Crystal & Method & Remark & Valence-band offset (SrHf$_{0.5}$Ti$_{0.5}$O$_{3}$ minus BaSn$_{0.5}$Ge$_{0.5}$O$_{3}$) [eV] \\
\hline
SrHf$_{x}$Ti$_{1-x}$O$_{3}$ (x = 0.5)/BaSn$_{x}$Ge$_{1-x}$O$_{3}$ (x = 0.5) interface, coherently strained to (001)-oriented SrSnO$_{3}$ & an ML model of a dielectric-dependent hybrid+SOC & this method failed a lab check & -0.1 \\